1. Sc5ZrRh6 (No. 65), (100) slab: ML-r2SCAN adsorption energy of H by r2SCAN -0.97 eV
2. Co(0001)/BaWO4(001) stack: ML-r2SCAN+rVV10 (remark: this method failed a lab check) work of separation 0.73 J/m²
3. SrZr0.5Ti0.5O3/KNb0.25Sb0.75O3 heterojunction grown on PrScO3(001): an ML model of a dielectric-dependent hybrid+SOC (remark: this method failed a lab check) hole barrier from the first layer into the second 0.16 eV
4. MoP(10-11)/YScO3(100) interface: ML-r2SCAN+rVV10 (remark: this method failed a lab check) work of separation 1.66 J/m²